Surrogate-model predictions

ML-predicted r2SCAN+rVV10 gives a film of Ru(0001) on litharge-structured SnO(001) (remark: this method failed a lab check: a work of adhesion's change between two substrates) an interfacial cleavage energy of 1.85 J/m².

ML-predicted r2SCAN+rVV10 predicts that Ce(001) on VN(001) (rock salt structure) (remark: this method has passed no lab check, and failed one on pairs that react) has an interfacial cleavage energy of 2.51 J/m².

ML-predicted r2SCAN+rVV10 gives a film of Na4OI2(001) (I4/mmm) on BaSnF6(10-10) (R-3) a work of separation (WoS) of 0.22 J/m².

ML-predicted r2SCAN+rVV10 predicts that NbRu(110) grown on Ba$_{2}$PbO$_{4}$(001) (remark: this method failed a lab check: work of separation) has a work of separation (WoS) of 3.3 J/m².